{"formula": "LiNdO₂", "sg": "#141", "xc": "ML-r²SCAN+rVV10", "remark": "4f moments left out", "net spin moment [μB/atom]": 0.000}
{"formula": "FeGeMn₄", "sg": "#187", "xc": "ML-r²SCAN", "E-modulus [GPa]": 139}
{"formula": "I₃RbSr", "sg": "#160", "xc": "ML-r²SCAN+rVV10 and r²SCAN", "maximum longitudinal piezoelectric stress coefficient [C/m2]": 0.20}
{"formula": "BiDy₃O", "sg": "#221", "xc": "ML-r²SCAN+rVV10", "phonon free energy Fph(298 K) [meV atom⁻¹]": -47}
{"formula": "LaO₃Y", "sg": "#73", "case": "(011)-oriented surface, from the bulk band edges", "xc": "ML-r²SCAN", "electron affinity χ [eV]": 0.34}
{"formula": "Y4CuTe5", "sg": "C2/m", "xc": "ML-r²SCAN+rVV10", "absorption cross section per unit volume of a small sphere in water from 400 to 700 nm [μm²/μm³]": 10.5}
{"formula": "La2CoAlO6", "sg": "R-3", "xc": "ML-r²SCAN+U", "ω_max [cm⁻¹]": 743}
{"formula": "AgAu₃Rh₂", "sg": "#12", "xc": "ML-r²SCAN", "R at λ = 450 nm [%]": 60.6}
{"formula": "Cu₂Er₃Nb₂Sn₄", "sg": "#65", "xc": "ML-r²SCAN", "wavelength at the reflectance minimum [nm]": 505}
{"formula": "HfPt₄Sb₄Zr₂", "sg": "#121", "xc": "ML-r²SCAN", "density [g/cm3]": 10.7}
{"formula": "R3̄m RbTmS₂(101̄1) on Fd3̄m ZnGa₂O₄(100)", "xc": "ML-r²SCAN+rVV10", "interface dipole potential step ΔV [eV]": -2.19}
{"formula": "ordered Zr₂Ga₀.₅Al₀.₅C", "sg": "#187", "xc": "ML-r²SCAN", "density of states at the Fermi level [per eV per atom]": 0.311}